Predictions of a model fitted to DFT for known or invented materials (not calculations):

With ML-r2SCAN, we obtain for Ba4LaO14Pd3W (C2/m) a product of electrical resistivity ρ and carrier mean free path λ of 100 ×10⁻¹⁶ Ω m².